Surrogate-model predictions for real and hypothetical materials (not simulated directly).

- a-Al2O3 covered by In3Mo: ML-DFT (r2SCAN) (remark: a learned potential made the glass; this method failed a lab check) effective work function of the metal on the dielectric 4.05 eV
- Mn2FeMoO6 (space group P1), (203) surface plane: ML-r²SCAN+U E_vac − E_VBM 5.15 eV
- amorphous P72Mg19Si9 oxide: ML-r²SCAN+rVV10 (remark: a learned potential made the glass) ΔE_f -2.50 eV/atom
- CsScS2 (space group R-3m): ML-DFT (r2SCAN) estimated energy band gap 1.97 eV
- Ba2MnSeO6 (space group Fm-3m): ML-r²SCAN+U hole effective mass 1.54 mₑ
- LaBiOS2 (space group C2/m): ML-DFT (r2SCAN) hole effective mass 1.04 mₑ
- MgGaSiN3 (space group Cc), temperature: 300: ML-DFT (r2SCAN) average LTC at 300 K excluding isotope scattering, from r2SCAN Boltzmann transport calculations 66 W m-1 K-1
- Os7RhSi8 (space group P4/mmm), (101) surface: ML-DFT (r2SCAN) vacuum work function 5.05 eV
- a-Si56H22B13N9 (ρ = 2.011 g/cm³): ML-r²SCAN+rVV10 (remark: a learned potential made the glass) ΔE_f 0.03 eV/atom
- C9H13N4NdO9 (space group C2/c): ML-DFT (r2SCAN) formation energy per atom -0.84 eV/atom
- Pt (space group Fm-3m), dilute Ge solute: ML-DFT (r2SCAN) solution energy relative to the elemental solute -0.72 eV
- two-layer LaNi2Se3: ML-r²SCAN+rVV10 (remark: this method failed a lab check) work of adhesion 0.406 J m⁻²
- SnPa2Se6 (space group P-31m): ML-hybrid DFT (HSE06) estimated energy band gap 1.33 eV
- Ca2Pt2Th (space group Amm2): ML-r²SCAN+rVV10 estimated energy band gap 0.00 eV
- Eu2AuZr3 (space group Fmmm), (111) surface plane: ML-DFT (r2SCAN) vacuum work function 2.96 eV
- KWH2Cl8 (space group P-1): ML-hybrid DFT (HSE06) estimated energy band gap 1.52 eV
- SrBi2O4 (space group C2/m): ML-r²SCAN+rVV10 hole effective mass 2.47 mₑ
- Sr2LaScSe5 (space group P-3m1), La_Sr: ML-hybrid DFT (HSE06) (remark: further charges may be stable) donor level (+1/0) above E_v 2.07 eV
- CrAsTe (space group P213): ML-hybrid DFT (HSE06) ε_inf 15.8
- Ca5Si3 on SiGe(110): ML-r²SCAN with HSE06 band edges (remark: this method failed a lab check) n-type Schottky barrier height 0.75 eV
- RbTiP2O7 (space group P21/c): ML-r²SCAN+U (remark: without LO-TO splitting) highest optical phonon frequency at Γ 1237 cm^-1
- GdSi deposited on ZnO (000-1): ML-DFT (r2SCAN) interfacial energy σ -4.19 J m⁻²
- GeTe (111) [Fm-3m]/Bi2O2Se (112) [I4/mmm] heterostructure: ML-r²SCAN+rVV10 with HSE06 band edges VBO (GeTe relative to Bi2O2Se) 1.71 eV
- Sm2O3 (space group Ia-3), (111) surface: ML-DFT-PBEsol (remark: 4f levels left out) E_vac − E_VBM 5.33 eV
- WSi2 deposited on ZnO (000-1): ML-DFT (r2SCAN) interfacial energy σ -0.21 J m⁻²
- CuAlSe2 (103) [I-42d]/InP (110) [F-43m]: ML-r²SCAN+rVV10 (remark: this method failed a lab check) interfacial work of separation 1.16 J m⁻²
- Rh(001) on ZrO2(100) (polar orthorhombic hafnia structure): ML-r²SCAN+rVV10 with HSE06 band edges n-type Schottky barrier height 1.98 eV
- La2NiCu2 (space group Cmcm), (100) surface plane: ML-DFT (r2SCAN) specific surface energy 0.94 J m⁻²
- ScZrAl4 (space group F-43m), (110) surface plane: ML-r²SCAN+rVV10 specific surface energy 1.78 J m⁻²
- La2MgGe3 (space group Pnma), La migration by the vacancy mechanism, path: the easiest: ML-r²SCAN on a learned potential's paths migration energy 1.82 eV
- K3GeTe3 (space group C2/m), (010) surface: ML-r²SCAN+rVV10 E_vac − E_VBM 3.59 eV
- Hf2LaB6 (space group P6/mmm): ML-DFT (r2SCAN) G-modulus 198 GPa